Machine-learning estimates, not calculations

film of orthorhombic BaAg2 (112) on cubic TiN (100)
functional: surrogate r2SCAN+rVV10
work of separation: 1.04 J/m²

film of hexagonal ZrB2 (10-11) on cubic BaSnO3 (100)
functional: surrogate r2SCAN+rVV10
remark: this method failed a lab check: work of separation
work of separation: 2.38 J/m²

film of tetragonal Ti4O5 (100) on hexagonal InGaO3 (10-10)
functional: surrogate r2SCAN+rVV10
remark: this method failed a lab check: work of separation
work of separation: 2.28 J/m²

film of monoclinic Ca3V2O8 (201) on tetragonal BaAl2Te4 (100)
functional: surrogate r2SCAN+rVV10
work of separation: 0.46 J/m²

film of tetragonal Sn (110) on rhombohedral Ca2PI (10-14)
functional: surrogate r2SCAN+rVV10
remark: this method failed a lab check: work of separation
work of separation: 0.72 J/m²

Sc (0001) coating on Ta2O5 (100)
functional: surrogate r2SCAN+rVV10
remark: this method failed a lab check: a work of adhesion's change between two substrates
work of separation: 3.16 J/m²

film of tetragonal MgSiAs2 (101) on cubic CuI (100)
functional: surrogate r2SCAN+rVV10
work of separation: 0.67 J/m²

film of hexagonal Ti3Al (10-10) on cubic CsHgF3 (100)
functional: surrogate r2SCAN+rVV10
remark: this method failed a lab check: work of separation
work of separation: 4.76 J/m²

film of tetragonal MoO2 (100) on tetragonal Mo5Ge3 (101)
functional: surrogate r2SCAN+rVV10
work of separation: 2.44 J/m²

film of cubic NbRh3 (100) on cubic TiIr3 (100)
functional: surrogate r2SCAN+rVV10
work of separation: 7.38 J/m²

Au (001) coating on Mo2C (111)
functional: surrogate r2SCAN+rVV10
remark: this method has passed no lab check, and failed one on pairs that react
work of separation: 2.99 J/m²

film of W (110) (Im-3m) on tetragonal Pa (101)
functional: surrogate r2SCAN+rVV10
work of separation: 4.74 J/m²

film of tetragonal HgCdTe2 (001) [zincblende (100)] on cubic Mg3NF3 (100)
functional: surrogate r2SCAN+rVV10
work of separation: 0.34 J/m²

film of hexagonal Zr5Ge3 (10-10) on orthorhombic Sr3SiO (100)
functional: surrogate r2SCAN+rVV10
remark: this method failed a lab check: work of separation
work of separation: 1.29 J/m²

film of hexagonal Be (0001) on hexagonal AlN (0001)A
functional: surrogate r2SCAN+rVV10
remark: this method failed a lab check: work of separation
work of separation: 3.16 J/m²

film of cubic CoGa (110) on monoclinic Pt3Si (10-1)
functional: surrogate r2SCAN+rVV10
work of separation: 3.04 J/m²